Surrogate-model predictions

{"compound": "θ-Al₂O₃", "space_group": "C2/m", "system": "W diffusing interstitially, net charge 0", "method": "ML-hybrid DFT (HSE06)", "migration barrier [eV]": 0.84}
{"compound": "wurtzite GaN", "space_group": "P6₃mc", "system": "Se diffusing interstitially, net charge 0", "method": "ML-hybrid DFT (HSE06)", "migration barrier [eV]": 1.36}
{"compound": "GaP", "space_group": "F-43m", "system": "N migration by the vacancy mechanism, zinc-blende, on P's site, paired with a vacancy of P, charge +1", "method": "surrogate DFT (r2SCAN)", "migration barrier [eV]": 2.76}
{"compound": "zinc-blende ZnTe", "space_group": "F4̄3m", "system": "diffusion of Zn-site B via Zn vacancies, singly negative", "method": "ML-DFT (r2SCAN)", "migration barrier [eV]": 1.88}
{"compound": "rutile SnO₂", "space_group": "P4₂/mnm", "system": "Ga diffusing interstitially, singly positive", "method": "ML-predicted hybrid DFT (HSE06)", "migration barrier [eV]": 0.77}
{"compound": "rutile GeO₂", "space_group": "P4₂/mnm", "system": "Mo diffusing interstitially, triply positive", "method": "estimated hybrid DFT (HSE06)", "migration barrier [eV]": 2.12}
{"compound": "wurtzite ZnO", "space_group": "P6₃mc", "system": "S diffusing interstitially, net charge +4", "method": "ML-estimated DFT (r2SCAN)", "migration barrier [eV]": 1.57}
{"compound": "tetragonal ZrO₂", "space_group": "P4₂/nmc", "system": "Au diffusing interstitially, triply positive", "method": "ML-estimated hybrid DFT (HSE06)", "migration barrier [eV]": 2.38}
{"compound": "CdTe", "space_group": "F-43m", "system": "Ti migration by the interstitial mechanism, zinc-blende, charge +1", "method": "ML-predicted hybrid DFT (HSE06)", "migration barrier [eV]": 0.8}
{"compound": "C", "space_group": "Fd-3m", "system": "Cd migration by the interstitial mechanism, diamond-cubic, charge +2", "method": "ML-predicted DFT (r2SCAN)", "migration barrier [eV]": 2.3}
{"compound": "zinc-blende ZnSe", "space_group": "F4̄3m", "system": "diffusion of Zn-site Si via Zn vacancies, net charge 0", "method": "ML-predicted hybrid DFT (HSE06)", "migration barrier [eV]": 2.02}
{"compound": "anatase TiO₂", "space_group": "I4₁/amd", "system": "diffusion of Ti-site Fe via Ti vacancies, triply negative", "method": "estimated hybrid DFT (HSE06)", "migration barrier [eV]": 2.31}
{"compound": "monoclinic HfO₂", "space_group": "P2₁/c", "system": "diffusion of Hf-site Fe via Hf vacancies, net charge -4", "method": "ML-predicted DFT (r2SCAN)", "migration barrier [eV]": 2.53}
{"compound": "zinc-blende GaAs", "space_group": "F4̄3m", "system": "W diffusing interstitially, doubly positive", "method": "ML-predicted hybrid DFT (HSE06)", "migration barrier [eV]": 1.28}
{"compound": "Ga2O3", "space_group": "C2/m", "system": "Y migration by the interstitial mechanism, β-phase, charge +3", "method": "estimated DFT (r2SCAN)", "migration barrier [eV]": 1.09}
{"compound": "diamond-cubic Si", "space_group": "Fd3̄m", "system": "diffusion of Si-site Re via Si vacancies, net charge 0", "method": "ML-estimated hybrid DFT (HSE06)", "migration barrier [eV]": 1.9}
{"compound": "wurtzite AlN", "space_group": "P6₃mc", "system": "I diffusing interstitially, singly negative", "method": "surrogate DFT (r2SCAN)", "migration barrier [eV]": 1.28}
{"compound": "4H-SiC", "space_group": "P6₃mc", "system": "As diffusing interstitially, singly positive", "method": "ML-predicted hybrid DFT (HSE06)", "migration barrier [eV]": 2.31}
{"compound": "rhombohedral LaAlO₃", "space_group": "R3̄c", "system": "Sb diffusing interstitially, net charge +5", "method": "surrogate DFT (r2SCAN)", "migration barrier [eV]": 2.82}
{"compound": "wurtzite BeO", "space_group": "P6₃mc", "system": "N diffusing interstitially, triply positive", "method": "ML-estimated DFT (r2SCAN)", "migration barrier [eV]": 2.24}
{"compound": "tetragonal SnO", "space_group": "P4/nmm", "system": "diffusion of O-site I via O vacancies, triply positive", "method": "surrogate DFT (r2SCAN)", "migration barrier [eV]": 1.8}
{"compound": "orthorhombic Si₂N₂O", "space_group": "Cmc2₁", "system": "Mn diffusing interstitially, doubly positive", "method": "ML-predicted DFT (r2SCAN)", "migration barrier [eV]": 0.5}
{"compound": "zinc-blende InP", "space_group": "F4̄3m", "system": "W diffusing interstitially, singly positive", "method": "ML-hybrid DFT (HSE06)", "migration barrier [eV]": 1.12}
{"compound": "garnet Y₃Al₅O₁₂", "space_group": "Ia3̄d", "system": "diffusion of O-site C via O vacancies, doubly negative", "method": "ML-estimated hybrid DFT (HSE06)", "migration barrier [eV]": 3.63}
{"compound": "orthorhombic YF₃", "space_group": "Pnma", "system": "Re diffusing interstitially, triply positive", "method": "ML-hybrid DFT (HSE06)", "migration barrier [eV]": 2.09}
{"compound": "fluorite-type CaF₂", "space_group": "Fm3̄m", "system": "Ge diffusing interstitially, net charge 0", "method": "estimated DFT (r2SCAN)", "migration barrier [eV]": 0.9}
{"compound": "bcc Ta", "space_group": "Im3̄m", "system": "diffusion of Ta-site P via Ta vacancies", "method": "estimated DFT (r2SCAN)", "migration barrier [eV]": 1.08}
{"compound": "hexagonal BN", "space_group": "P6₃/mmc", "system": "Cr diffusing interstitially, doubly positive", "method": "ML-estimated DFT (r2SCAN)", "migration barrier [eV]": 0.43}
{"compound": "rhombohedral LiTaO₃", "space_group": "R3c", "system": "Co diffusing interstitially, doubly positive", "method": "surrogate DFT (r2SCAN)", "migration barrier [eV]": 1.8}
{"compound": "rock-salt TaC", "space_group": "Fm3̄m", "system": "diffusion of C-site Sn via C vacancies", "method": "surrogate DFT (r2SCAN)", "migration barrier [eV]": 6.41}
{"compound": "cuprite Cu₂O", "space_group": "Pn3̄m", "system": "Mo diffusing interstitially, triply positive", "method": "estimated DFT (r2SCAN)", "migration barrier [eV]": 0.97}
{"compound": "bixbyite Y₂O₃", "space_group": "Ia3̄", "system": "diffusion of Y-site Nb via Y vacancies, doubly negative", "method": "ML-DFT (r2SCAN)", "migration barrier [eV]": 2.85}